Estimated by a model fitted to DFT

BN, N-site Br with an adjacent N vacancy in charge state +1, hexagonal / ML-predicted HSE06 / energy barrier for diffusion (excluding formation): 5.9 eV
BeO in P63mc, vacancy-mediated Cl diffusion, wurtzite, on O's site, paired with a vacancy of O, charge +1 / estimated r2SCAN / migration barrier: 5.11 eV
bulk 2H-MoS$_{2}$ in P6$_{3}$/mmc, interstitial vanadium diffusion, 2+ charge state / surrogate r²SCAN / migration barrier: 1.41 eV
zinc-blende ZnS, Ni_Zn–V_Zn complex in the -2 charge state / ML-estimated r2SCAN / long-range migration barrier: 1.35 eV
HfSiO4 in I41/amd, P atom at an interstitial site in charge state +3, zircon-type / ML-HSE06 / energy barrier for diffusion (excluding formation): 1.62 eV
bulk 2H-tungsten disulfide, vanadium diffusing interstitially, q = +3 / surrogate r²SCAN / migration barrier: 1.21 eV
fluorite CaF2, Ge_i carrying total charge 0 / ML-estimated r2SCAN / migration barrier: 0.81 eV
TiO2, interstitial Ga atom, q = +1, anatase / surrogate HSE06 / migration barrier: 0.98 eV
diamond, Ru on the C site paired with a C vacancy [0] / ML-predicted r2SCAN / kinetic barrier to long-range diffusion: 7.43 eV
SiC, substitutional Fe on the Si sublattice diffusing with a Si vacancy, q = -1, 4H / estimated HSE06 / migration barrier: 3.78 eV
TiSi2 in Fddd, Re_Ti–V_Ti complex, C54 / ML-estimated r2SCAN / rate-limiting migration barrier: 4.71 eV
cuprite Cu2O, interstitial Fe atom in charge state +2 / ML-predicted r2SCAN / migration barrier: 0.6 eV
zinc-blende GaAs, C_As–V_As complex in charge state 0 / ML-HSE06 / migration barrier: 2.6 eV
bixbyite Y2O3, W_int [+3] / ML-r2SCAN / rate-limiting migration barrier: 2.2 eV
polar orthorhombic HfO2, P interstitial in the +3 charge state / estimated r2SCAN / kinetic barrier to long-range diffusion: 1.46 eV
GaSb in F-43m, 0 state of interstitially diffusing Mo, zinc-blende / ML-HSE06 / hopping barrier for long-range diffusion: 1.13 eV
β-Si3N4, +3 state of Cr_int / ML-estimated r2SCAN / migration barrier: 0.54 eV
β-Ga2O3, mobile interstitial C in the +2 charge state / estimated r2SCAN / hopping barrier for long-range diffusion: 1.25 eV
zinc-blende GaP, C_P–V_P complex [+2] / ML-estimated HSE06 / diffusion barrier: 2.47 eV
SiGe, Cu in interstitial configuration in the -1 charge state, ordered zinc-blende / estimated HSE06 / diffusion barrier: 0.63 eV
zinc-blende AlAs, vacancy-assisted Re on Al sites (with V_Al), q = -1 / surrogate r2SCAN / migration barrier: 2.36 eV
bixbyite Sc2O3, +1 state of the Ni interstitial / ML-r2SCAN / long-range migration barrier: 1.03 eV
ZrO2 in P42/nmc, interstitial Sn diffusion, tetragonal, charge +4 / estimated r2SCAN / migration energy: 2.51 eV
CdTe in F-43m, migration of interstitial tantalum, zinc-blende, charge +3 / estimated r2SCAN / rate-limiting migration barrier: 1.31 eV
HfZrO4 in Pc, Cu migration by the interstitial mechanism, ordered ferroelectric, charge +2 / surrogate r2SCAN / long-range migration barrier: 1.72 eV
InP, Pt atom at an interstitial site carrying total charge +2, zinc-blende / estimated r2SCAN / activation energy for migration: 1.08 eV
CoSi2 in Fm-3m, Ag(Si) diffusing via V(Si), fluorite-type / estimated r2SCAN / activation energy for migration: 1.78 eV
θ-Al2O3, Sb interstitial [+3] / estimated HSE06 / kinetic barrier to long-range diffusion: 1.39 eV
fcc Ag, diffusing He interstitials / estimated r2SCAN / migration barrier: 0.16 eV
BAs in F-43m, Ag hopping via vacancies, zinc-blende, on B's site, paired with a vacancy of B, charge -1 / ML-estimated HSE06 / rate-limiting migration barrier: 3.81 eV
WC-type TaN, N-site Cu with an adjacent N vacancy / ML-r2SCAN / migration barrier: 4.59 eV
ZrSiO4, interstitially diffusing Ca, q = +2, zircon-type / surrogate r2SCAN / hopping barrier for long-range diffusion: 0.24 eV